Machine-learning estimates, not calculations

HfO2 (Pca21), Ba on Hf's site next to interstitial H
functional: estimated HSE
E_bind (isolated defects minus complex) for Ba_Hf (q = +1) + H_i (q = +1) ⇌ (Ba_Hf-H_i) (q = +2): 0.24 eV

4H-SiC (P63mc), Al on Si's site next to interstitial Cu
functional: ML-predicted HSE
E_bind (isolated defects minus complex) for Al_Si (q = -1) + Cu_i (q = +1) ⇌ (Al_Si-Cu_i) (q = 0): 0.85 eV

sinoite (N2OSi2), Li_i–Fe_i pair
functional: surrogate HSE
E_bind (isolated defects minus complex) for neutral pair from neutral constituents: 1.13 eV

wurtzite ZnO (P63mc), Zr on Zn's site next to interstitial Cu
functional: ML-HSE
E_bind (isolated defects minus complex) for Zr_Zn (q = +2) + Cu_i (q = +1) + 2 e⁻ ⇌ (Zr_Zn-Cu_i) (q = +1): -0.48 eV